Crystal  Space group  System  Functional  Remark  Result
Cu15P2(20-25)  R-3  -  ML-r²SCAN+rVV10  -  surface energy σ 1.64 J/m²
AgInGeTe4  I-4  substitutional Mn impurity at the In site  ML-HSE  further charges may be stable  E(0/−) - E_VBM 0.03 eV
BaIn2O4  P2_1/c  substitutional K impurity at the Ba site  ML-DD-RSH-CAM  further charges may be stable  E(0/−) - E_VBM 1.49 eV
K2BaCaNb2O8  P-3m1  (01-11) surface  ML-r²SCAN  -  IP 5.05 eV
Na3Li3As2(101)  P2_1/m  -  an ML model of the study of adsorption in HSE06 (starting from r²SCAN's structures)  -  ΔE_ads(OH) at the HSE06 level -0.66 eV
Cs3RbP4H8O8  Pnma  at 300 K  ML-r²SCAN  -  kL (no isotope scattering) 0.52 W m⁻¹ K⁻¹
Nb3V3Zn2Cr3Ir6  P-6m2  -  ML-r²SCAN  -  plasma frequency 2.35 eV
Hg0.3125Zn0.6875S0.625Se0.375/In0.4375Al0.5625As0.5P0.5 on GaAs(001)  -  -  ML-HSE06 + SOC  this method failed a lab check  valence-band offset (Hg0.3125Zn0.6875S0.625Se0.375 minus In0.4375Al0.5625As0.5P0.5) -0.49 eV
tetragonal CaHCl(001) covered by TaN(10-10) [P-6m2]  -  -  ML-r²SCAN+rVV10 with HSE06 band edges  this method failed a lab check  Schottky barrier height for electrons 3.39 eV
a-S0.59Ga0.31Si0.1  -  -  ML-r²SCAN  a learned potential made the glass  static dielectric constant ε0 9.4
Ba0.5Pb0.5SnO3/CaSnO3, pseudomorphic on KTaO3(001)  -  -  an ML model of a dielectric-dependent hybrid + SOC  this method failed a lab check  conduction-band offset (CaSnO3 minus Ba0.5Pb0.5SnO3) 0.77 eV
Sr3Ti3O6(BO3)2  P-62m  neutral Ti vacancy, Ti-rich  ML-r²SCAN  -  formation energy E_f 13.96 eV
AlSb/Zn0.9375Cd0.0625Te on CdSe0.625Te0.375(110)  -  -  ML-HSE06 + SOC  this method failed a lab check  valence-band offset (AlSb minus Zn0.9375Cd0.0625Te) 0.39 eV
RbPN2(001)  I-42d  -  ML-r²SCAN+rVV10  -  surface energy σ 1.15 J/m²
Sr3CrO5  P4/ncc  -  ML-r²SCAN  -  shear modulus μ 41.3 GPa
HfZr3Ni2  P4mm  -  ML-HSE  -  estimated energy gap 0.00 eV
Ca24.7Al20.2O55.1 glass  -  -  ML-r²SCAN  a learned potential made the glass  static dielectric constant ε0 11.0
NdMnAsO  P4/nmm  -  ML-r²SCAN+U  without LO-TO splitting  top zone-centre optical mode 445 cm⁻¹
RbAcS2  R-3m  (10-11) surface  ML-r²SCAN+rVV10  -  surface energy σ 0.64 J/m²
NbSb  P213  -  ML-r²SCAN  -  intrinsic resistivity at 300 K 31.9 μΩ cm
DyPtAg(101)  Pnma  -  ML-r²SCAN  -  work function Φ 3.65 eV
amorphous silicon yttrium boron oxynitride (Y/(Si+Y+B) = 0.18, B/(Si+Y+B) = 0.04, N/(N+O) = 0.43)  -  -  ML-r²SCAN+rVV10  a learned potential made the glass  formation energy E_f -2.22 eV atom⁻¹
MgBaO2  Pmc2_1  O self-interstitial, in the growth that favours it most  ML-r²SCAN with HSE06 band edges  further charges may be stable  defect formation energy with EF halfway between the VBM and CBM 1.12 eV
amorphous Si63Ac31Mg6 oxide  -  -  ML-HSE  a learned potential made the glass  estimated Eg including tail states 5.68 eV